Estimated by a model fitted to DFT

compound  functional  remark  result
fcc aluminum(111)/cubic silver oxide (100)  ML-estimated r²SCAN+rVV10  this method failed a lab check: work of separation  separation work 2.96 J m-2
tetragonal titanium diantimonide (112)/cubic HoTl(111)  ML-estimated r²SCAN+rVV10  -  separation work 2.31 J m-2
bcc cesium(110)/rhombohedral GST124(0001)  ML-estimated r²SCAN+rVV10  this method failed a lab check: work of separation  separation work 0.7 J m-2
rhombohedral RbTmO2(0001)/cubic gallium nitride (110)  ML-estimated r²SCAN+rVV10  -  separation work 0.47 J m-2
hexagonal Ti2GaC(0001)/triclinic Nb2Se9(010)  ML-estimated r²SCAN+rVV10  this method failed a lab check: work of separation  separation work 3.76 J m-2
cadmium(0001) bonded to indium tantalate (−111)  ML-estimated r²SCAN+rVV10  this method failed a lab check: a work of adhesion's change between two substrates  ideal work of separation (W_sep) 0.59 J m-2
cubic manganese sulfide (100)/orthorhombic calcium sulfate (010)  ML-estimated r²SCAN+rVV10  -  separation work 0.5 J m-2
orthorhombic platinum silicide (011)/antifluorite sodium oxide (111)  ML-estimated r²SCAN+rVV10  this method failed a lab check: work of separation  separation work 1.7 J m-2